# Approximate values from a learned model for known or invented materials

Mg2 Mn1 S3 [Imm2, #44] by ML-HSE06 => clamped-ion dielectric permittivity ε(∞) 4.08
O6 Pb2 S1 [Cmmm, #65] by ML-HSE06 => clamped-ion dielectric permittivity ε(∞) 4.14